ScNi4Co8Ga3 in Pm-3m was studied in ML-r2SCAN meta-GGA, where its bulk modulus equals 177 GPa.
NaTl2SrBr5 in R-3m was studied in ML-r²SCAN+rVV10, where its bulk modulus equals 19.2 GPa.
Ga$_{3}$AsS$_{3}$ in Pc was studied in ML-r²SCAN+rVV10, where its bulk modulus equals 46.9 GPa.
Ru3As2 in P-4m2 was studied in ML-r²SCAN+rVV10, where its bulk modulus equals 199 GPa.
La$_{9}$Ti$_{3}$N$_{2}$ in I$\bar{4}$ was studied in ML-r2SCAN meta-GGA, where its bulk modulus equals 40.4 GPa.
Within ML-r²SCAN+U, Zn4BeO5 in P21/c is found to have a bulk modulus of 154 GPa.
Hf$_{3}$MoO$_{9}$ in P$\bar{1}$ was studied in ML-r2SCAN meta-GGA, where its bulk modulus equals 144 GPa.
LiTiAlO4 in Pmmm was studied in ML-r²SCAN+U, where its bulk modulus equals 162 GPa.
Within ML-r²SCAN+rVV10, Pb$_{3}$(AsO$_{4}$)$_{2}$ in R$\bar{3}$m is found to have a bulk modulus of 87 GPa.
Li$_{2}$MgCl$_{4}$ in Imma was studied in ML-r²SCAN+rVV10, where its bulk modulus equals 32.4 GPa.
Within ML-r2SCAN meta-GGA, La$_{9}$V$_{3}$O$_{2}$ in P$\bar{3}$m1 is found to have a bulk modulus of 43.5 GPa.
YbAsO$_{4}$ in P2/c was studied in ML-r2SCAN meta-GGA, where its bulk modulus equals 177 GPa.
Zn$_{5}$MgWO$_{6}$F$_{6}$ in P1 was studied in ML-r2SCAN meta-GGA, where its bulk modulus equals 118 GPa.
N3RhSn4 in Pm was studied in ML-r2SCAN meta-GGA, where its bulk modulus equals 90 GPa.
Zn$_{3}$Cu$_{8}$AgIr$_{14}$Rh$_{6}$ in P$\bar{4}$m2 was studied in ML-r2SCAN meta-GGA, where its bulk modulus equals 257 GPa.
PbGa$_{3}$Te$_{4}$ in R3m was studied in ML-r²SCAN+rVV10, where its bulk modulus equals 27.0 GPa.
Within ML-r²SCAN+U, KNaGeSi$_{4}$O$_{10}$ in P$\bar{1}$ is found to have a bulk modulus of 41.8 GPa.
Within ML-r²SCAN+U, Fe$_{3}$(OH)$_{9}$·H$_{2}$O in R3 is found to have a bulk modulus of 69 GPa.
NiRh$_{2}$Be$_{6}$ in P$\bar{3}$m1 was studied in ML-r2SCAN meta-GGA, where its bulk modulus equals 189 GPa.
Ir$_{3}$B$_{4}$O$_{32}$ in P2/m was studied in ML-r2SCAN meta-GGA, where its bulk modulus equals 20.3 GPa.
TaZn$_{5}$Ga$_{5}$Ag$_{4}$ in Imm2 was studied in ML-r2SCAN meta-GGA, where its bulk modulus equals 95 GPa.
Within ML-r2SCAN meta-GGA, BaSrAg5Al5 in Amm2 is found to have a bulk modulus of 66 GPa.
Tm$_{2}$Sc$_{3}$Mn$_{12}$Ga$_{4}$Cu$_{2}$Sn$_{8}$ in P6/mmm was studied in ML-r2SCAN meta-GGA, where its bulk modulus equals 78 GPa.
Within ML-r2SCAN meta-GGA, Ba$_{7}$Ge(BO$_{3}$)$_{6}$ in R$\bar{3}$ is found to have a bulk modulus of 72 GPa.